{"formula": "ordered HgGa2Ge0.5Si0.5N4", "sg": "P2, monoclinic", "case": "(101) facet", "xc": "ML-r²SCAN", "specific surface energy [J/m²]": 1.5}
{"formula": "lutetium cobalt silicide (LuCoSi)", "sg": "P4/mmm, tetragonal", "xc": "ML-r²SCAN", "remark": "without LO-TO splitting", "highest-frequency Γ mode without LO–TO splitting [cm^-1]": 362}
{"formula": "Fr3Gd8CCl2F21", "sg": "P-4", "xc": "ML-r²SCAN", "remark": "without LO-TO splitting", "highest-frequency Γ mode without LO–TO splitting [cm^-1]": 608}
{"formula": "AgHgZnInSe4", "sg": "I-4, tetragonal", "case": "neutral missing Ag atom, Ag-rich", "xc": "ML-r2SCAN+rVV10", "ΔEf [eV]": 0.8}